Surrogate-model predictions

wurtzite OZn in No. 186, F–C defect pair (F_O–C_O); estimated HSE06; binding energy (positive if they attract) (Fermi level at the valence band's top) -1.47 eV
bixbyite O₃Y₂, Ni–I defect pair (Ni_Y–I_O); estimated HSE06 (remark: shallow levels aren't counted); transition level above valence band (+2/+1) 1.02 eV
zircon-type HfO₄Si, complex of vanadium in an interstitial position and Cu in an interstitial position; estimated HSE06 (remark: shallow levels aren't counted); transition level above valence band (+5/+4) 1.37 eV
tetragonal rutile O₂Sn, F–S defect pair (Fᵢ–S_O); estimated HSE06; binding energy (positive if they attract) (S_O(+2) + F_i(-1) → S_O–F_i(+1)) 1.65 eV
InP in No. 216, Ru diffusing interstitially, zinc-blende, +4 charge state; ML-predicted r²SCAN; migration barrier 1.93 eV
monoclinic HfO₂, Cu–B defect pair (Cuᵢ–B_Hf); ML-HSE06 (remark: shallow levels aren't counted); transition level above valence band (+3/+2) 0.2 eV
C in No. 227, Cr diffusing interstitially, diamond-cubic, neutral; ML-r²SCAN; migration barrier 2.87 eV
Si in No. 227, Ti diffusing interstitially, diamond-cubic, +2 charge state; surrogate r²SCAN; migration barrier 1.48 eV
zincblende GaP, Li–Si defect pair (Liᵢ–Si_Ga); estimated HSE06; binding energy (positive if they attract) (Fermi level at the valence band's top) -0.43 eV
zincblende AsGa in No. 216, W–Mg defect pair (W_Ga–Mg_Ga); ML-estimated HSE06; binding energy (positive if they attract) (Mg_Ga(-1) + W_Ga(+2) → Mg_Ga–W_Ga(+1)) 0.56 eV
α-GaN, Be–S defect pair (Beᵢ–S_N); estimated HSE06 (remark: shallow levels aren't counted); transition level below conduction band (+3/+1) 0.38 eV
molybdenite (MoS₂) in No. 194, Cr–Re defect pair (Crᵢ–Re_Mo); ML-predicted HSE06 (remark: shallow levels aren't counted); transition level above valence band (+1/0) 1.34 eV
monoclinic O₂Zr in No. 14, Si–Cu defect pair (Si_Zr–Cu_Zr); ML-HSE06; binding energy (positive if they attract) (Cu_Zr(-2) + Si_Zr(0) → Cu_Zr–Si_Zr(-2)) 0.9 eV
ZnTe in F-43m, Lu migration by the vacancy mechanism, zinc-blende, on Zn's site, paired with a vacancy of Zn, charge -1; ML-estimated HSE06; migration barrier 1.48 eV
N₂OSi₂ in No. 36, Ca–As defect pair (Ca_Si–As_O); estimated HSE06; binding energy (positive if they attract) (between neutral defects) 2.96 eV
beta-N₄Si₃, Te–Be defect pair (Te_N–Be_Si); ML-predicted HSE06 (remark: shallow levels aren't counted); transition level above valence band (+1/0) 1.4 eV
MgO in Fm-3m, Na on Mg's site next to interstitial F; ML-HSE06 (remark: shallow levels aren't counted); transition level above valence band (-1/-2) 1.74 eV
Al₂O₃ in No. 12, Y diffusing interstitially, θ-phase, +3 charge state; surrogate r²SCAN; migration barrier 1.38 eV
cubic CeO₂, Cu–Cd defect pair (Cuᵢ–Cd_Ce); surrogate HSE06 (remark: shallow levels aren't counted); transition level above valence band (+1/0) 0.92 eV
tungstenite (S₂W) in No. 194, Fe–Y defect pair (Feᵢ–Y_W); ML-predicted HSE06 (remark: shallow levels aren't counted); transition level above valence band (0/-1) 0.97 eV
β-Ga₂O₃, Ni–vacancy defect pair (Niᵢ–v_Ga); ML-predicted HSE06; binding energy (positive if they attract) (Fermi level at mid-gap) 4.4 eV
F₃Y in No. 62, B diffusing interstitially, orthorhombic, +1 charge state; estimated r²SCAN; migration barrier 1.01 eV
BeO in No. 186, In diffusing interstitially, wurtzite, +3 charge state; ML-estimated r²SCAN; migration barrier 1.73 eV
HfO₄Zr in No. 7, vacancy–La defect pair (v_Hf–La_Zr), atomically ordered alloy; surrogate HSE06; binding energy (positive if they attract) (between neutral defects) 1.36 eV
Cu₂O in No. 224, O–C defect pair (Oᵢ–C_O); surrogate HSE06 (remark: shallow levels aren't counted); transition level below conduction band (0/-1) 0.78 eV
α-quartz O₂Si in No. 154, Sn–Cd defect pair (Sn_Si–Cd_Si); ML-predicted HSE06; binding energy (positive if they attract) (between neutral defects) 0.52 eV
4H-CSi, H–In defect pair (Hᵢ–In_Si); surrogate HSE06; binding energy (positive if they attract) (In_Si(-1) + H_i(-1) → In_Si–H_i(-2)) -0.37 eV
wurtzite AlN in P63mc, Ca on Al's site next to In on Al's site; estimated HSE06 (remark: shallow levels aren't counted); transition level above valence band (+1/0) 0.49 eV
c-In₂O₃, vacancy–Ta defect pair (v_In–Ta_In); surrogate HSE06 (remark: shallow levels aren't counted); transition level above valence band (+2/-1) 1.45 eV
antiferrodistortive O₃SrTi, Li–Mg defect pair (Liᵢ–Mg_Ti); surrogate HSE06; binding energy (positive if they attract) (Mg_Ti(0) + Li_i(+1) → Mg_Ti–Li_i(+1)) 0.16 eV
BN in F-43m, Li on B's site next to a vacancy of B; ML-estimated HSE06; binding energy (positive if they attract) (Fermi level at the conduction band's bottom) -2.39 eV
rhombohedral AlLaO₃, Mg–Ag defect pair (Mg_La–Ag_Al); ML-predicted HSE06; binding energy (positive if they attract) (Ag_Al(0) + Mg_La(-1) → Ag_Al–Mg_La(-1)) 0.78 eV